compound & space group & system & functional & vacuum work function [eV] \\
\hline
Ti$_{4}$VBi$_{4}$ & I4/m, no. 87 & (100) face & ML-r2SCAN & 4.24 \\